Surrogate-model predictions

{"compound": "silicon-I", "system": "defect pair of O at an interstitial site and vanadium at an interstitial site", "method": "ML-HSE06", "remark": "shallow levels aren't counted", "(+1/0) level relative to the valence band maximum [eV]": 1.1}
{"compound": "wurtzite ZnO", "space_group": "P63mc", "system": "nearest-neighbor pair of an extra, interstitial Cl atom and an As atom occupying a Zn site", "method": "surrogate HSE06", "fixed-charge binding energy (q = +4) [eV]": -1.49}